A fitted model's guesses for possibly hypothetical materials (not simulated directly).

[ML-r2SCAN meta-GGA] C15H20N2O3 in Cc: mean lattice thermal conductivity with one isotope of each element at 300 K by the Boltzmann equation in r2SCAN = 1.25 W/(m K)
[ML-r2SCAN with HSE06 band edges] gallium nitride (10-10)–pentatitanium trisilicide interface (remark: this method failed a lab check): electron barrier = 0.72 eV
[ML-r2SCAN+rVV10 with HSE06 band edges] monolayer molybdenum diselenide in contact with Nb2CS2 (remark: this method failed a lab check): electron barrier = 1.64 eV
[ML-r2SCAN meta-GGA] CoFe3N4(01-2) surface in P-1: adsorption energy of H by r2SCAN = -0.81 eV
[ML-r2SCAN+U] Ni2HfO4 in I41/amd: predicted band gap = 3.15 eV
[ML-RPBE] palladium diphosphide (PdP2) in P21/c, (11-2) slab: adsorption energy of H by RPBE = -0.34 eV
[ML-HSE06 hybrid DFT] PbNdAlO4 in I4mm (remark: 4f levels left out): predicted band gap = 3.20 eV
[ML-r2SCAN+rVV10] monolayer ZrS2 on Pd(110): unrelaxed work of separation = 1.80 J/m²
[ML-r2SCAN meta-GGA] ZrIrSn in F-43m: phonon-limited resistivity at 300 K = 81 μΩ cm
[ML-r2SCAN meta-GGA] NbCr2 on N-terminated diamond(110): interface energy = 4.38 J/m²
[ML-r2SCAN+rVV10] amorphous Si92Al8 oxynitride with 7% N (remark: a learned potential made the glass): formation energy = -2.81 eV/atom
[ML-r2SCAN meta-GGA] barium neodymium niobate (Ba2NdNbO6) in Fm-3m (remark: 4f levels left out): predicted band gap = 3.50 eV